Estimates, from a fitted model

Columns: ML-estimated C11 [GPa]; ML-estimated incompressibility [GPa]
Ta0.33Fe0.22Al0.1125Mn0.3375 = 327 200
BrLiO3 = 67 30
CaPd2Se3 = 100 66
Te4TiZn2 = 45.0 28
Al6Ca16P3Pt7 = 98 59
Be2H = 148 63
GeNb = 303 170
Ho0.96Mn0.04B5.7 = 465 170
FeLa = 62 48
cubic Mn2.58Fe0.42Cd (P-43m) = 120 90
Fe2Ga2HoN = 236 150
BaCl2CrI3 = 29.5 18
In0.96Al0.04As = 82 59
tetragonal CCr2Ni2Y (I4/mmm) = 253 160
TeSi = 84 32
La2O7Re2 = 268 150
FeMg = 117 72
CeO2Ru2 = 309 190
Fe0.55Co2.2Al0.15O4 = 306 210
Sn0.933Sb0.019Pd2.956Au0.092 = 222 160
HfGe0.145C0.8219 = 415 210
Ni2.4Co0.6Si = 295 210
cubic Cu2.9492Al0.9088Ge0.1065Be0.0355 (Fm-3m) = 158 130
Al9FeSi5Yb3 = 170 90